Estimated by a model fitted to DFT

According to surrogate r2SCAN+rVV10, monoclinic Pt3Si(110) covered by cubic NdCd(100) has an interface separation energy of 4 J m⁻².
At the surrogate r2SCAN+rVV10 level, monoclinic Te2O5(100) covered by orthorhombic NiGe(101) (remark: this method failed a lab check: work of separation) shows an interface separation energy of 1.8 J m⁻².
At the surrogate r2SCAN+rVV10 level, trigonal Ta2C(0001) covered by cubic Co2MnGe(100) shows an interface separation energy of 5.4 J m⁻².
According to surrogate r2SCAN+rVV10, rhombohedral Ba3Nb2O8(0001) covered by cubic Fe(110) (remark: this method failed a lab check: work of separation) has an interface separation energy of 0.4 J m⁻².
According to surrogate r2SCAN+rVV10, cubic ZnAl2S4(100) covered by cubic Lu2Ti2O7(100) has an interface separation energy of 1.5 J m⁻².
At the surrogate r2SCAN+rVV10 level, Imm2 Cu2GeTe3(010) on P63mc ZnS(10-10) [4H polytype] (remark: this method failed a lab check: work of separation) shows an interface separation energy of 0.4 J m⁻².
At the surrogate r2SCAN+rVV10 level, hexagonal Pd2Si(10-10) covered by hexagonal Hf2S(10-12) shows an interface separation energy of 4 J m⁻².
At the surrogate r2SCAN+rVV10 level, monoclinic BaBiO3(010) covered by monoclinic Nb2Se3(10-1) (remark: this method failed a lab check: work of separation) shows an interface separation energy of 1.1 J m⁻².